Rough figures, taken from calculations and perturbed at random

Q: What does approximate HSE06 give for a Cu–N defect pair (Cu_{i}–N_{O}) in baddeleyite-type HfO2 (remark: N_O–Cu_i(+5) may not be converged; the host may rearrange around N_O(+3))?
A: The binding energy (energy released on pairing) for N_{O}⁺³ + Cu_{i}⁺² -> (N_{O}-Cu_{i})⁺⁵ is -1.05 eV.